Estimates, from a fitted model

# ML-estimated Debye temperature [K]; ML-estimated melting temperature T_m [K]; ML-estimated highest phonon frequency [cm^-1]; ML-estimated modulus of rigidity [gigapascals]; ML-estimated thermal conductivity k [W/m·K]
SrPd<sub>13</sub> is 272 1700 230 48.3 39
Pb<sub>1.9</sub>Bi<sub>0.1</sub>Pd is 156 760 140 20.5 15
Al<sub>1.01</sub>Co<sub>0.495</sub>Au<sub>0.0495</sub>Ni<sub>0.4455</sub> is 504 1600 390 84 34
MnSbS is 269 1200 290 31.4 2.7
LaRuVO is 289 1800 500 48.9 4.1
BaDyAgTe<sub>3</sub> is 174 1400 150 20.3 0.79
BaCu<sub>2</sub>GeS<sub>2</sub>Se<sub>2</sub> is 263 1200 370 26.2 0.79
CuV2Cl12 is 175 410 490 6.4 1.1